Calculated results with some random noise added

1. m-zirconium(IV) oxide, Ga dopant on a Zr site neighboring an Y dopant on a Zr site (Ga(Zr)–Y(Zr)): approximate HSE06 (remark: the host may rearrange around Ga_Zr–Y_Zr(0)) binding energy (neutral defects, positive = bound) 1.77 eV
2. monoclinic gallium sesquioxide, Al dopant on a Ga site neighboring a S dopant on an O site (Al(Ga)–S(O)): approximate HSE06 binding energy (Al(Ga)× + S(O)× -> (Al(Ga)-S(O))×, positive = bound) -0.2 eV
3. m-hafnium(IV) oxide, Sn dopant on a Hf site neighboring a W dopant on a Hf site (Sn(Hf)–W(Hf)): approximate HSE06 (2-/3-) charge transition level above the VBM 6.03 eV
4. wurtzite AlN (P63mc), Si on Al's site next to Y on Al's site: approximate HSE06 binding energy (neutral defects, positive = bound) 0.83 eV
5. wurtzite GaN (P63mc), C on N's site next to Mg on Ga's site: approximate HSE06 (1-/2-) charge transition level above the VBM 1.76 eV
6. Cu2O (Pn-3m), N on O's site next to a vacancy of O: approximate HSE06 binding energy (N(O)× + V(O)× -> (N(O)-V(O))×, positive = bound) 0.37 eV
7. Al2O3 (R-3c), Mn migration by the interstitial mechanism, corundum, charge +1: approximate r²SCAN (remark: At the highest saddle the closed shell isn't the lowest electronic state; If the spin changes on the way, to 4 unpaired electrons, the barrier in r2SCAN could be as low as 2.69 eV; If the spin changes on the way, to 4 unpaired electrons, the barrier in HSE06 could be as low as 2.47 eV; If the spin changes on the way, to 2 unpaired electrons, the barrier in r2SCAN in the smaller cell could be as low as 3.43 eV) migration energy for two-dimensional diffusion in the (0 0 1) plane 4.24 eV
8. InP (indium monophosphide) (F-43m, no. 216), In-vacancy-assisted migration of In-site Si, zinc-blende, -2 charge state: approximate HSE06 3D migration barrier 2.95 eV
9. low quartz (silicon(IV) oxide), interstitial H neighboring interstitial H (H(i)–H(i)): approximate HSE06 (remark: H_i–H_i(+2) is lower with its parts further apart) binding energy (Fermi level at the valence band maximum, positive = bound) -1.15 eV
10. beta-trisilicon tetranitride, interstitial H neighboring interstitial H (H(i)–H(i)): approximate HSE06 (2+/0) charge transition level below the CBM 4.61 eV
11. HfZrO4 (Pc), Al on Hf's site next to Mg on Hf's site, an ordered alloy: approximate HSE06 (remark: the host may rearrange around Al_Hf–Mg_Hf(+1); a lower state of Al_Hf–Mg_Hf(+1) may be missing; the host may rearrange around Al_Hf–Mg_Hf(0)) (1+/0) charge transition level above the VBM 1.03 eV
12. diamond cubic Si (Fd-3m), Te on Si's site next to a vacancy of Si: approximate HSE06 (remark: the host may rearrange around v_Si(-2)) binding energy (Te(Si)• + V(Si)′′ -> (Te(Si)-V(Si))′, positive = bound) 2.79 eV
13. TiO2 (titanium(IV) oxide) (P42/mnm, no. 136), O-vacancy-assisted migration of O-site F, rutile, +3 charge state: approximate HSE06 (remark: The guest and the vacancy have formal charges of one sign, so they may repel, and be kept together only by the definition) 3D migration barrier 2.21 eV
14. InGaZnO4 (P2/m), interstitial H next to interstitial H, an ordered alloy: approximate HSE06 binding energy (H(i)• + H(i)• -> (H(i)-H(i))••, positive = bound) -0.32 eV
15. SiC (P63mc), Cr migration by the interstitial mechanism, 4H, charge 0: approximate HSE06 (remark: At the highest saddle the closed shell isn't the lowest electronic state; If the spin changes on the way, to 2 unpaired electrons, the barrier in r2SCAN in the smaller cell could be as low as 3.01 eV; If the spin changes on the way, to 4 unpaired electrons, the barrier in r2SCAN could be as low as 2.60 eV; If the spin changes on the way, to 4 unpaired electrons, the barrier in HSE06 could be as low as 2.50 eV) migration energy for two-dimensional diffusion in the (0 0 1) plane 3.91 eV
16. cubic Y2O3 (Ia-3), Al on Y's site next to interstitial O: approximate HSE06 binding energy (neutral defects, positive = bound) 1.2 eV
17. Cu (Fm-3m), Ru migration by the vacancy mechanism, fcc, on Cu's site, paired with a vacancy of Cu: approximate r²SCAN 3D migration barrier 1.16 eV
18. C (carbon) (Fd-3m, no. 227), C-vacancy-assisted migration of C-site Sn, diamond-cubic, -2 charge state: approximate r²SCAN (remark: r2SCAN's barrier changed by -0.90 eV from the smaller supercell to the larger, so it may not be converged in the cell's size) 3D migration barrier 10.25 eV
19. 2H-tungsten(IV) selenide (P63/mmc, no. 194), W-site vacancy neighboring interstitial H (V(W)–H(i)): approximate HSE06 binding energy (V(W)× + H(i)• -> (V(W)-H(i))•, positive = bound) 0.44 eV
20. h-boron nitride, Al dopant on a B site neighboring a Mg dopant on a B site (Al(B)–Mg(B)): approximate HSE06 (remark: Al_B–Mg_B(0) has rearranged away from the named sites) binding energy (neutral defects, positive = bound) 0.84 eV
21. La2O3 (lanthanum sesquioxide) (P-3m1, no. 164), Sb hopping between interstitial positions, hexagonal, +5 charge state: approximate r²SCAN migration energy for two-dimensional diffusion in the (0 0 1) plane 2.18 eV
22. cubic gallium monoarsenide, C dopant on an As site neighboring an As-site vacancy (C(As)–V(As)): approximate HSE06 (remark: v_As can rearrange into a lower defect) binding energy (neutral defects, positive = bound) 1.7 eV
23. GaP (gallium monophosphide) (F-43m, no. 216), Ga-vacancy-assisted migration of Ga-site Ge, zinc-blende, -2 charge state: approximate HSE06 3D migration barrier 3.23 eV